Estimates, from a fitted model

# ML-estimated band gap [electron volts]; ML-estimated formation enthalpy [eV per atom]
NaBi3(ClO2)2: 3.14 -1.5
Cu0.6Zn0.4O1.968 (P42/mnm): 1.79 -0.64
Cd2 Hf7 O16: 4.95 -3.4
Ag2Mo0.7W0.3O3 (P21/m, #11): 1.60 -1.2
Ag2Te0.96S0.04: 0.17 -0.12
B4 Cu2 Gd9 O29 Sb3: 2.94 -2.9
Ca0.4Ba0.61AgSb: 0.62 -0.78
CdSe0.76Te0.24: 1.49 -0.66
Er2 S16 Sb4 Sr3: 1.85 -1.1
ZnIn0.2Ga1.8SeS3 (P1): 3.12 -0.9
La1 O2: 4.47 -3.3
Sn0.27Sr0.73Te: 1.52 -1.4
MgSc1.6Se4Sb0.4: 1.61 -1.5
Rb2BaPt2Mg8N8 (P4/mmm): 1.70 -0.71
Na2ZnH4: 4.69 -0.22
Er2 S1 Se2: 2.27 -2.2
CsFe1.7Be0.3Se3: 0.70 -0.8
In3AlSb4: 0.63 -0.18
Be3Sc2Si6O18: 7.62 -3.3
Mg3 Mo2 N2 Ni1 O13: 2.91 -1.9
CsCo0.7Ge0.3I3: 1.55 -0.9
Cs0.62K0.38LaS2: 3.73 -2.1
BiOBr0.94Cl0.06: 2.76 -1.2
SrMgSnS0.12Se3.88: 2.02 -1.3